Estimated by a model fitted to DFT

At the ML-r2SCAN level, La migration by the vacancy mechanism in SiC (F-43m) (3C, on Si's site, paired with a vacancy of Si, charge -1) shows a migration enthalpy of 4.66 eV.